# Predictions of a model fitted to DFT for materials that may not exist

We ran ML-DFT (r2SCAN) on AgCuMgF6 in Imm2 and found that its enthalpy of formation is -2.25 eV atom⁻¹.
We ran ML-r²SCANh on LaScNb₆O₁₂ in P3̄1m, No. 162 and found that its εs is 16.6.
We ran ML-r²SCAN+rVV10 on LiZnInPo3 in Cm and found that its hole effective mass is 0.44 mₑ.
When Ce10Cu9Re5Ni6 in P42/mmc is calculated with ML-DFT (r2SCAN), the predicted Eg is 0.00 eV.
When a diyttrium carbide (101̄4)/yttrium orthoferrite (100) stack is calculated with ML-r²SCAN+rVV10 (remark: this method failed a lab check), the interfacial work of separation is 2.57 J m⁻².
We ran ML-r²SCAN+U+rVV10 on TlFe₂ZnBr₈ in Cm, No. 8 and found that its hole effective mass is 8.8 mₑ.
When Tl on Cu's site in Cu2TlBSe4 in I-4 is calculated with ML-r²SCAN with HSE06 band edges (remark: further charges may be stable), the ε(0/+) − Ev is 0.84 eV.
We ran ML-DD-RSH-CAM on Cl_O in Ba₄U₂MnFe₃O₁₄ in Cmc2₁, No. 36 (remark: further charges may be stable) and found that its ε(0/+) − Ev is 1.63 eV.